Task: estimate the ML-r2SCAN result for paired C-on-N and N-on-C antisites in Al₈Zn₃C₆N₁₀ (Cmm2) (charge: 0).
Answer: energy to exchange two nearby atoms 0.12 eV

Q: What does ML-r2SCAN+U give for paired Mn-on-P and P-on-Mn antisites in CuMn(PO₄)₂ (P2₁/m) (charge: 0)?
A: The energy to exchange two nearby atoms is 2.30 eV.

Q: What does ML-r2SCAN give for N and As on each other's sites in Zn2AsN3 (Cmc21) (charge: 0)?
A: The energy to exchange two nearby atoms is 6.35 eV.

Task: estimate the ML-r2SCAN result for paired Cu-on-Se and Se-on-Cu antisites in Cu₂MgGeSeS₃ (Cm) (charge: 0).
Answer: energy to exchange two nearby atoms 2.80 eV